Estimates, from a fitted model

For each compound: ML-estimated highest phonon frequency [meV]; ML-estimated modulus of compression [GPa]
Na<sub>2</sub>La<sub>2</sub>Ge<sub>3</sub>O<sub>10</sub> (I4/mmm): 100 115
Ni<sub>1.79</sub>Mg<sub>0.21</sub>GeO<sub>4</sub>: 97 195
La7P3O18: 130 116
Sr<sub>3</sub>O<sub>4</sub>: 70 89
Ba<sub>4</sub>TeP<sub>2</sub>: 31 31.2
Ca5As1.2P2.8: 43 52
TiGeSe4 (Cmc21): 42 34.4
Ag<sub>3</sub>BiTe<sub>3</sub>: 19 29.6
Li<sub>2</sub>TaO<sub>10</sub>: 130 36.9
Ca<sub>2</sub>O: 42 41.1
RbTmSe<sub>2</sub>: 23 41.1
Mn0.56Fe0.44CO3 (R-3c): 180 109
Sr<sub>2</sub>CrSi<sub>4</sub>B<sub>5</sub>O<sub>19</sub>: 160 109
Ba<sub>1.95</sub>Sr<sub>0.05</sub>Fe<sub>0.97</sub>Te<sub>0.89</sub>O<sub>6</sub>: 91 146
Fe<sub>1.03</sub>Ga<sub>0.97</sub>O<sub>3</sub>: 87 209
As<sub>1.77</sub>Sb<sub>0.23</sub>O<sub>3</sub>: 100 22.7